Estimated by a model fitted to DFT

According to surrogate HSE06, substitutional Te on the O site in the first coordination shell of Fe on the Si sublattice in alpha-quartz SiO2 in P3221 has a charge-conserving binding energy for Fe_Si(0) + Te_O(0) → Fe_Si–Te_O(0) of 2.36 eV.

At the estimated HSE06 level, C on Ga's site next to Si on Ga's site in beta-Ga2O3 shows a binding energy for E_F pinned at mid-gap of 0.09 eV.

According to estimated HSE06, W at a site normally held by Hf as a nearest neighbour of one Ti atom in place of a host Hf atom in polar orthorhombic HfO2 has a binding energy of the +2 complex of 0.29 eV.

According to estimated HSE06, the 1NN complex of a single O atom replacing P with the Na-on-In substitution in zinc-blende InP has a stabilization energy of the pair in Na_In(-2) + O_P(+1) → Na_In–O_P(-1) of 1.66 eV.

At the ML-HSE06 level, a complex of the Zn-on-Ge substitution and Sn on the Ge sublattice at nearest-neighbour separation in diamond-cubic Ge shows a binding energy (positive if they attract) (Sn_Ge(0) + Zn_Ge(-2) → Sn_Ge–Zn_Ge(-2)) of -0.08 eV.

According to ML-HSE06, a single N interstitial in the first coordination shell of S occupying one O site in cubic In2O3 has a binding energy for all-neutral constituents of 0.1 eV.

At the ML-estimated HSE06 level, the nearest-neighbour pair of F at a site normally held by O and P on the O sublattice in α-Al2O3 in R-3c shows a neutral binding energy of 5.21 eV.

At the surrogate HSE06 level, the Mn_Ga-Na_Ga pair in zinc-blende GaAs shows a neutral binding energy of 0.55 eV.

According to ML-predicted HSE06, Co at an interstitial site in the first coordination shell of the Sr-on-Si substitution in diamond cubic Si in Fd-3m has an energy gain upon Sr_Si(-2) + Co_i(+1) → Sr_Si–Co_i(-1) of 1.25 eV.

According to ML-HSE06, In on the Ga site next to a missing N atom in wurtzite GaN in P63mc has a reaction energy gain for In_Ga(0) + v_N(+3) → In_Ga–v_N(+3) of 0.08 eV.

According to ML-HSE06, the C_Zr-Hf_Zr pair in monoclinic ZrO2 has a fixed-charge binding energy for C_Zr(+3) + Hf_Zr(0) → C_Zr–Hf_Zr(+3) of 0.05 eV.

According to estimated HSE06, the La_Ti-Cl_i pair in anatase TiO2 has a fixed-charge binding energy (q = +1) of 0.43 eV.

At the ML-predicted HSE06 level, the Sc_B-H_i pair in BN in F-43m shows a binding energy (positive if they attract) (between neutral defects) of 0.57 eV.

At the ML-estimated HSE06 level, the nearest-neighbour configuration of the In_C substitutional defect and an extra O atom between lattice sites in 4H-SiC shows a pair binding energy (In_C(+2) + O_i(0) → In_C–O_i(+2)) of 1.23 eV.

According to ML-predicted HSE06, a complex of substitutional P on the Si sublattice and a S_Ge substitution in SiGe, ordered as zinc blende (the real alloy is random) has an association energy for P_Si(+1) + S_Ge(0) + e⁻ → P_Si–S_Ge(0) of 1.12 eV.

According to surrogate HSE06, In on Ga's site next to interstitial O in crystalline InGaZnO4, with Ga and Zn ordered in rows has a binding energy (positive if they attract) (In_Ga(0) + O_i(+1) → In_Ga–O_i(+1)) of -0.27 eV.

According to surrogate HSE06, the Ga_C-Si_C pair in cubic diamond (C) has a charge-conserving binding energy for Ga_C(0) + Si_C(0) → Ga_C–Si_C(0) of -0.99 eV.

According to surrogate HSE06, Zn substituting for Hf in the first coordination shell of substitutional Re on the Hf site in HfZrO4 in Pc (an ordered alloy) has a complex binding energy for total charge -4 of -0.3 eV.

At the ML-estimated HSE06 level, C on As's site next to interstitial Cr in zinc-blende AlAs in F-43m shows a defect-pair binding energy for C_As(-1) + Cr_i(+2) → C_As–Cr_i(+1) of 1.09 eV.

At the ML-estimated HSE06 level, interstitial Fe next to substitutional Sc on the Al site in wurtzite AlN shows a binding energy of the pair in charge state 0 of 0.44 eV.

At the surrogate HSE06 level, a Mn_Y substitution paired with Zr substituting for Y in bixbyite Y2O3 shows a binding energy with the Fermi level at the conduction band's bottom of 0.03 eV.

At the ML-estimated HSE06 level, In on Mo's site next to Re on Mo's site in 2H-MoS2 shows a binding energy when E_F lies at the valence band's top of 0.43 eV.

At the ML-estimated HSE06 level, a C_La substitution next to a Sr atom occupying a La site in hexagonal La2O3 shows a binding energy when E_F lies at mid-gap of 0.42 eV.

At the surrogate HSE06 level, the first-neighbour pair formed by substitutional Re on the Si site and S at a site normally held by O in sinoite (Si2N2O) shows a binding energy (positive if they attract) (Re_Si(-1) + S_O(0) → Re_Si–S_O(-1)) of 1.07 eV.

At the ML-estimated HSE06 level, a complex of Ta replacing a Cd atom and a N_i interstitial in zinc-blende CdTe in F-43m shows an energy released by the reaction Ta_Cd(+1) + N_i(+1) → Ta_Cd–N_i(+2) of 0.01 eV.

According to ML-predicted HSE06, an As atom occupying an O site paired with a N interstitial in wurtzite ZnO has a binding energy (positive if they attract) (Fermi level at the valence band's top) of 1.2 eV.

At the surrogate HSE06 level, Mo on Zn's site next to Nb on Zn's site in zinc-blende ZnSe in F-43m shows a pair binding energy (Mo_Zn(0) + Nb_Zn(0) → Mo_Zn–Nb_Zn(0)) of 0.37 eV.

According to ML-HSE06, a complex of one In atom in place of a host W atom and substitutional Nb on the W site at nearest-neighbour separation in 2H-WS2 in P63/mmc has a binding energy (positive if they attract) (Fermi level at the valence band's top) of -0.23 eV.

At the estimated HSE06 level, In on Sn's site next to W on Sn's site in rutile SnO2 in P42/mnm shows a binding energy (positive if they attract) (Fermi level at the valence band's top) of 0.32 eV.

At the ML-predicted HSE06 level, the Mg_Sc-Sn_Sc pair in bixbyite Sc2O3 shows a neutral binding energy of 4.47 eV.